Estimates, from a fitted model

Columns: ML-estimated Young's modulus [GPa]; ML-estimated shear modulus [GPa]; ML-estimated average atomic volume [Å³]
cubic Mo0.84S0.16C [No. 225]: 394 160 10.63
LaTa7Nb5: 126 45.9 19.43
Zr3NiO: 180 67 16.08
Nb0.19Pd2Sc0.81: 149 53 16.02
BaCu2: 38.0 14.3 24.6
NiNb2Ga: 207 75 15.42
HfO: 314 132 12.10
YPd2Ga: 93 33.2 18.04
HfAs2O7: 113 44.2 14.56
rhombohedral MnS6O13 [No. 148]: 28.1 11.4 15.22
Bi3Y2O4: 80 31.3 19.72
Au3Ba2: 41.0 15.0 29.2
Ti1.8Fe1.2: 182 68 14.20
NbSi1.95N0.05: 356 150 14.46
EuHo2NbS7: 94 37.5 21.0
As2Mn3PRu3: 181 70 14.29